Properties predicted by machine learning for possibly hypothetical materials

[ML-HSE06] AgF2IO2 [Cmcm, orthorhombic]: predicted smallest direct gap including spin–orbit coupling (SOC) = 4.26 eV
[ML-r²SCAN and HSE06] Ba2ScBO6 [Fm-3m]: vibrational frequency with the highest IR intensity = 872 cm^-1